- CoInV2O7 in I4_1/acd: ML-r²SCAN+U phonon contribution to the Helmholtz free energy (T = 200 K) 61.0 meV per atom
- CuCPdO4 in P4_122: ML-r²SCAN+U volumetric mass density 5.25 g/cm3
- SmRbSe2 in R-3m: ML-r²SCAN+rVV10 energy of zero-point lattice vibrations 20.6 meV per atom
- Rh9WBe2 in P4/mmm: ML-r2SCAN meta-GGA reflectivity at 633 nm 70.2 %
- Ga3Sc7La2 in P2/m: ML-r2SCAN meta-GGA −Re(ε)/Im(ε) at a wavelength of 633 nm 0.10
- Sr2CsAs3O10 in P4/mmm: ML-r2SCAN meta-GGA cohesive energy Ec including the spin-orbit interaction 4.61 eV atom⁻¹
- Bi2Ba6SbAs in P2_1/c, O_As center: ML-r²SCAN with HSE06 band edges (remark: further charges may be stable) (+1/0) level's depth below the conduction band minimum 0.03 eV
- CdSnF6 in R-3, at 300 K: ML-r2SCAN meta-GGA frequency at 90% cumulative lattice thermal conductivity 144 cm^-1
- CuIr2Sr4 in C2/m: ML-r2SCAN meta-GGA interband imaginary permittivity ε″ at 2 eV 12.5
- Cr3MoBr4 in P6_3/mmc: ML-r2SCAN meta-GGA cohesive energy of the solid 3.32 eV atom⁻¹
- Mg12RuLa4 in Im-3m: ML-r2SCAN meta-GGA −Re(ε)/Im(ε) at a wavelength of 633 nm 0.58
- Ag7Zn6Be3Sr7 in P1: ML-r2SCAN meta-GGA imaginary part of the dielectric function at 633 nm 11.9